Compound; Space group; System; Theory; Result
K3ThF7; Cm; -; ML-r2SCAN+rVV10; m_h 16.0 m₀
Cd3ZnS4; I-42m; (101) facet; ML-r2SCAN+rVV10; IP 6.24 eV
Cs2Sn2HgAu; Cm; -; ML-r2SCAN meta-GGA; bare plasma frequency ω_pl 2.36 eV
AgCd5Cl11; C2/m; -; ML-r2SCAN+rVV10; heat of formation -1.32 eV per atom